Surrogate-model predictions

diamond cubic Si (Fd-3m), Sn on Si's site next to interstitial Fe
functional: ML-HSE06
binding energy at E_F = the conduction band's bottom: -0.01 eV

zircon (ZrSiO4), Li on Zr's site next to Lu on Zr's site
functional: ML-HSE06
defect-pair binding energy for Li_Zr(0) + Lu_Zr(-1) → Li_Zr–Lu_Zr(-1): 0.39 eV